Surrogate-model predictions (not first-principles results).

Ge2 Si1 Y1 Zr1 in P2/m / ML-DFT-r2SCAN / shear modulus: 65 GPa
Cs1 Na1 S1 in F-43m / ML-r2SCAN+rVV10 / estimated band gap: 2.84 eV
Sn1 Sr2 Zn4 in P2₁/m / ML-DFT-r2SCAN / plasma frequency: 2.98 eV
La2 Sc1 Te6 Y1 in P4₃22 / ML-DFT-r2SCAN / hole mass: 0.48 m_e
Hf2 Re6 Y1 in Cmcm, (130) surface / ML-DFT-r2SCAN / work function: 3.99 eV
Ba1 Ga1 La1 O6 Ti1 in P2₁/m, (10-3) surface / an ML model of the study of adsorption in HSE06 (starting from r2SCAN's structures) / adsorption energy of NH3 by HSE06: -0.97 eV
As4 Ge2 Mg2 Pb5 Te5 in C2/c / ML-DFT-r2SCAN / mean lattice thermal conductivity with one isotope of each element at 300 K by the Boltzmann equation in r2SCAN: 0.49 W/(m K)
Sc₄C₃(100) [I-43d] on top of GeS(100) [Pnma] / ML-r2SCAN+rVV10 with HSE06 band edges / valence offset (film less substrate): 0.98 eV
a-Sb–Te–Se (6 at.% Sb, 78 at.% Te and 16 at.% Se) / ML-r2SCAN+rVV10 (remark: a learned potential made the glass) / formation energy: 0.09 eV/atom
BaSb₂O₆(10-11) [P-31m] on top of PrBr₃(10-10) [P6₃/m] / ML-r2SCAN+rVV10 with HSE06 band edges (remark: 4f levels left out) / valence offset (film less substrate): -1.53 eV
Sr₂NI(0001) [R-3m] on top of HfZrO₄(110) [P-1] [baddeleyite (110)] / ML-r2SCAN+rVV10 with HSE06 band edges / valence offset (film less substrate): 0.43 eV
Cd2 S6 W1 in P4₂/mnm / ML-r2SCAN, quasi-harmonic to first order / mean linear thermal expansion at 300 K by r2SCAN: 11.1 10⁻⁶/K
La3 Nd1 O6 in Ia-3 / ML-DFT-r2SCAN (remark: 4f levels left out) / estimated band gap: 3.54 eV
Ba3Al3As5 in R-3c, Fe on Al's site / ML-r2SCAN+rVV10 with HSE06 band edges (remark: further charges may be stable) / transition level above valence band (0/-1): 0.86 eV
W(110) on a TaN-terminated TaN(10−11) (tungsten carbide type) substrate / ML-r2SCAN+rVV10 (remark: this method failed a lab check) / work of separation: 4.39 J/m²
As2 Mn1 Na1 O7 in C2, neutral vacancy on the arsenic sublattice (V_As), As-rich conditions / ML-r2SCAN+U / formation energy: 7.07 eV
C2 Ti3 in R-3m, (10-11) surface / ML-r2SCAN+D4 / work function: 3.70 eV
Nb1 O12 Os6 Ti18 in Cmcm, (111) surface / ML-DFT-r2SCAN / work function: 3.61 eV
I41/amd Zr9S2(110) on Pm-3m PdCu3(100) / ML-r2SCAN+rVV10 (remark: this method failed a lab check) / work of separation: 3.97 J/m²
Ca1 O5 Ru1 Si1 in Pbam, neutral vacancy on the oxygen sublattice (V_O), O-rich conditions / ML-DFT-r2SCAN / formation energy: 3.67 eV
Mg2 Pd1 Pt1 S4 in C2/m, (201) surface / ML-DFT-r2SCAN / ionization potential: 5.23 eV
N2 O1 Zr2 in I4/mmm, zirconium self-interstitial (Zrᵢ) / ML-r2SCAN with HSE06 band edges (remark: further charges may be stable) / transition level above valence band (+1/0): 2.59 eV
amorphous Ni95Ge5 oxide / ML-r2SCAN+rVV10 (remark: a learned potential made the glass) / Young's modulus: 103 GPa
Ag1 P4 Pd3 in P4₂/m, (001) surface / ML-DFT-r2SCAN / surface energy: 0.89 J/m²
Au4 Y3 in R-3 / ML-DFT-r2SCAN / estimated band gap: 0.00 eV
Al6 Ge1 Zn12 in R-3 / ML-DFT-r2SCAN / plasma frequency: 6.46 eV
Cu1 La2 P3 Sn2 in P3m1 / ML-DFT-r2SCAN / plasma frequency: 2.27 eV
film of TaBO₄(110) [I4₁/amd] on SrZrO₃(001) [Pnma] / ML-r2SCAN+rVV10 (remark: this method failed a lab check) / work of separation: 2.35 J/m²
Ag2 Dy1 Lu4 Na2 O12 V1 in P-1, lutetium on the silver site (Lu_Ag), at the chemical potential limit most favorable to the defect / ML-r2SCAN with HSE06 band edges (remark: further charges may be stable) / formation energy with Fermi level in mid gap: 2.66 eV
crystalline CuIr on amorphous Al2O3 with 7 O/nm² between them / ML-DFT-r2SCAN (remark: a learned potential made the glass; this method failed a lab check) / effective work function: 6.36 eV
Y2MnAl3 in R-3m / ML-DFT-r2SCAN / plasma frequency: 3.36 eV
LiPSe2 in Cc, Li vacancy / ML-DFT-HSE06 (remark: further charges may be stable) / transition level above valence band (0/-1): 0.30 eV